- gallium hafnium tantalum nitride Ga2HfTaN5 [Pm]: ML-r²SCAN formation energy -1.1 eV/atom
- CaSc3Pt8 intermetallic [R3m]: ML-r²SCAN predicted band gap 0.0 eV
- BiSb3O9 [P21/m]: ML-r²SCAN conduction-band effective mass 0.6 m0
- Hg2Zn4MgAs2O12 [Cmc21]: ML-r²SCAN total (electronic + ionic) dielectric constant 13
- gallium aluminum arsenide GaAl3As4 [P-43m], As_i defect, under the most favorable growth conditions for the defect: ML-r2SCAN with HSE06 band edges (remark: further charges may be stable) formation energy for E_F in the middle of the band gap 3.6 eV
- ScMn4NbSi4 [P4/m]: ML-r²SCAN shear modulus of elasticity 89 GPa
- iridium indium hydride IrInH6 [C2], Ir–H antisite pair, charge: 0: ML-r2SCAN+rVV10 formation energy of a pair of neighbouring anti-site defects 3.3 eV
- β-(InxGa1−x)2O3 (x = 0.125)/β-AlInxGa1−xO3 (x = 0.25) heterojunction grown on β-Ga2O3(−201): an ML model of a dielectric-dependent hybrid with spin–orbit coupling (remark: this method failed a lab check) valence band discontinuity ΔE_v (positive if higher in β-In0.25Ga1.75O3) 0.2 eV